{"formula": "junction between Ca0.5Pb0.5Zr0.5Hf0.5O3 and LaScO3 on La0.5Y0.5Ga0.5Sc0.5O3(001)", "xc": "an ML model of a dielectric-dependent hybrid+SOC", "remark": "this method failed a lab check", "valence-band edge of the first layer above that of the second layer [eV]": 1.1}
{"formula": "Sn3Ag4", "sg": "Immm", "xc": "ML-r²SCAN", "bulk elastic modulus [GPa]": 71}
{"formula": "amorphous Y37Sr18Si15Se30", "xc": "ML-r2SCAN+rVV10", "remark": "a learned potential made the glass", "Young's modulus (Y) [GPa]": 51}
{"formula": "amorphous 93Ta2O5·7Nb2O5", "xc": "ML-r2SCAN+rVV10", "remark": "a learned potential made the glass", "Young's modulus (Y) [GPa]": 91}
{"formula": "amorphous HfO2 with a crystalline PbTiN2 metal gate, with 2 interfacial O atoms per nm²", "xc": "ML-r²SCAN", "remark": "a learned potential made the glass", "unrelaxed work of separation [J m-2]": 3.0}
{"formula": "titanium nickel silicide Ti6Ni7Si16", "sg": "Fm-3m, no. 225", "xc": "ML-r2SCAN, quasi-harmonic to first order", "direction-averaged linear expansion coefficient αL(300 K) computed with the r2SCAN functional [ppm/K]": 9}
{"formula": "amorphous Ni64La32Ta4", "xc": "ML-r²SCAN", "remark": "a learned potential made the glass", "material density [g/cc]": 8.0}
{"formula": "amorphous Si0.54B0.23Zr0.17Ca0.06O1.195N0.42", "xc": "ML-r²SCAN", "remark": "a learned potential made the glass", "static relative permittivity εr": 8}
{"formula": "amorphous Al2O3 with a SbSc metal gate", "xc": "ML-r²SCAN", "remark": "a learned potential made the glass", "unrelaxed work of separation [J m-2]": 1.6}
{"formula": "barium strontium arsenide Ba2SrAs4", "sg": "Fdd2, no. 43", "case": "Si on the As site", "xc": "ML-HSE", "remark": "further charges may be stable", "transition level ε(+1/0) measured from the VBM [eV]": 0.3}
{"formula": "amorphous Ge11Sb29Se34S26", "xc": "an ML model of a learned potential", "mass density ρm [g/cc]": 4.4}
{"formula": "neodymium yttrium scandium oxide NdYSc2O6", "sg": "Pmc21, no. 26", "xc": "ML-r²SCAN", "bulk elastic modulus [GPa]": 171}
{"formula": "C30H24CoN4O8", "sg": "P-1, no. 2", "xc": "ML-r2SCAN+rVV10", "G-modulus [GPa]": 8}
{"formula": "Ti2N(110) (anti-rutile structure) with an Al(111) overlayer", "xc": "ML-r2SCAN+rVV10", "remark": "this method failed a lab check", "work of separation [J m-2]": 3.0}
{"formula": "SrSeO3", "sg": "P21/c", "xc": "ML-r2SCAN+rVV10", "effective mass of electrons [m0]": 2.0}
{"formula": "Zn(0001) on InTaO4(−111) (wolframite structure)", "xc": "ML-r2SCAN+rVV10 with HSE06 band edges", "Schottky barrier Φn [eV]": 1.7}